Properties predicted by machine learning for possibly hypothetical materials (not calculations).

Within ML-HSE06+SOC, Al0.875Ga0.125N/In0.25Ga0.75N on Al0.1875Ga0.8125N(10−10) (remark: this method failed a lab check) is found to have a CBO (second layer relative to the first layer) of -1.54 eV.

Within ML-r²SCAN+rVV10 with HSE06 band edges, the Li self-interstitial in Li5GaS4 in P21/m (remark: further charges may be stable) is found to have an E(+1/0) - E_VBM of 3.50 eV.

Within ML-r²SCAN+rVV10 with HSE06 band edges, tetragonal BaAl2Te4(100)/monoclinic HfO2(10-1) is found to have a VBO (film relative to the substrate) of 2.14 eV.

CaWO3 in P21 (at 300 K) was studied in ML-DFT-r2SCAN, where its monoisotopic lattice thermal conductivity equals 6.3 W/m·K.

Within ML-r²SCAN+rVV10 with HSE06 band edges, cubic Rb2Se(110)/rhombohedral Y6WO12(10-11) is found to have a VBO (film relative to the substrate) of 1.90 eV.

Within ML-DFT-r2SCAN, Sr4Ag3Ga in Pmm2 is found to have a predicted electronic band gap of 0.00 eV.

cubic Na(100) grown on cubic SnTe(100) was studied in ML-r²SCAN+rVV10 (remark: this method failed a lab check), where its W_sep equals 0.66 J/m².

the Mo3Ga–InAlAs2(110) interface was studied in ML-DFT-r2SCAN, where its energy per unit interface area equals 1.52 J/m².